Estimates from a network trained on simulations for possibly hypothetical materials (not calculations).

crystal, space group, system, theory, remark, result
Th₇Ti₄Co₉Tc₇Pt₃(1-11), P1, -, ML-DFT (r2SCAN), -, surface energy 1.9 J/m^2
ZnGa2SeS3, P1, -, ML-DFT (r2SCAN), -, ε∞ 5.8
FrLuPo₂, R-3m, -, ML-r2SCAN+rVV10, -, electron effective mass 0.4 m_e
TaW₈Pt, P4/nmm, -, ML-DFT (r2SCAN), -, predicted band gap 0.0 eV
CdI₂O₆ bilayer, -, -, ML-r2SCAN+rVV10, this method failed a lab check, W_sep 0.79 J/m^2
AgCoAl₂, P4/mmm, -, ML-DFT (r2SCAN), -, E_f -0.3 eV per atom
V3Hf on amorphous ZrO2, -, -, ML-DFT (r2SCAN), a learned potential made the glass; this method failed a lab check, effective work function of the metal on the dielectric 3.8 eV
Dy2MoO5, P4/m, -, ML-hybrid DFT (HSE06), 4f levels left out, predicted band gap 1.4 eV
YIn₃/c-BN(001) interface, -, -, ML-r2SCAN with HSE06 band edges, this method failed a lab check, ΦBn 3.2 eV
Ca₂Sn₃O₈, P6₃mc, -, ML-DFT (r2SCAN), without LO-TO splitting, highest-frequency Γ mode without LO–TO splitting 646 cm^-1
Au solute in Cu at 700 K, -, -, ML-DFT (r2SCAN), -, GB segregation free energy -0.3 eV
Re(0001) contact to 1L SnS₂, -, -, ML-r2SCAN+rVV10 with HSE06 band edges, this method failed a lab check, ΦBn 0.8 eV
Sc₂Te₃, C2/m, W at the Te position (WTe), ML-hybrid DFT (HSE06), further charges may be stable, (0/-1) thermodynamic transition level above the valence band edge 0.4 eV
film of Al₀.₆Zr₀.₄O₁.₇ on Si, -, -, ML-r2SCAN with hybrid band edges, a learned potential made the glass; this method failed a lab check, conduction band offset (insulator minus the semiconductor) 1.4 eV
Ta₂Ni/AlN(0001) interface, -, -, ML-r2SCAN with HSE06 band edges, this method failed a lab check, ΦBn 2.7 eV
Fr₃Zn₂F₇, P2/c, -, ML-r2SCAN+U, without LO-TO splitting, highest-frequency Γ mode without LO–TO splitting 445 cm^-1
Zn₂In₂NbN₅, Pna2₁, -, ML-DFT (r2SCAN), -, hole mass 1.7 m_e
"crystalline Cu₃Hf gate on Al₂O₃, with 4.5 interfacial O atoms per nm²", -, -, ML-DFT (r2SCAN), a learned potential made the glass, unrelaxed work of adhesion 3.3 J/m^2
TlCoScF₆, C2, -, ML-r2SCAN+U+rVV10, -, hole mass 16 m_e
Ba₂Hg(BO₃)₂, C2/c, temperature: 300 K, ML-DFT (r2SCAN), -, isotope-pure lattice thermal conductivity (LTC) 1.7 W/m-K
Mg₄As₃, Cm, "As/Mg site exchange, charge: 0", ML-DFT (r2SCAN), -, formation energy of a pair of neighbouring anti-site defects 3.0 eV
VNi₃/InAlAs₂(001) interface, -, -, ML-DFT (r2SCAN), -, interface energy 0.9 J/m^2
ScGa, P4mm, "neutral Sc vacancy, Sc-rich", ML-DFT (r2SCAN), -, formation enthalpy 1.6 eV
ZnCr₂GeSe₆, R3, -, ML-r2SCAN+U and HSE06, -, static k value 19
ZrS₅, Cmcm, "Zr/S site exchange, charge: 0", ML-DFT (r2SCAN), -, formation energy of a pair of neighbouring anti-site defects 3.3 eV
BaNi₁₂B₆(21-31), R-3m, -, ML-DFT (r2SCAN), -, workfunction 3.8 eV
K2Cd3Te4, P4bm, Te on Cd's site, ML-r2SCAN+rVV10 with HSE06 band edges, further charges may be stable, (0/-1) thermodynamic transition level above the valence band edge 1.3 eV
BaHfₓSn₁₋ₓO₃ (x = 0.25)–LaAlₓY₁₋ₓO₃ (x = 0.5) heterointerface on NdScO₃(001), -, -, an ML model of a dielectric-dependent hybrid with spin–orbit coupling, this method failed a lab check, valence-band offset (first layer minus the second layer) -0.6 eV
Li₄FeAlO₆, C2, -, ML-hybrid DFT (HSE06), -, ε∞ 4.7
Ca₄Mg₂BH₂N₃, C2/m, -, ML-DFT (r2SCAN), -, bulk elastic modulus 56 GPa
Ca₄La, R-3m, -, ML-DFT (r2SCAN), -, predicted band gap 0.0 eV
ScMg₅Ag₆, Immm, -, ML-DFT (r2SCAN), -, predicted band gap 0.0 eV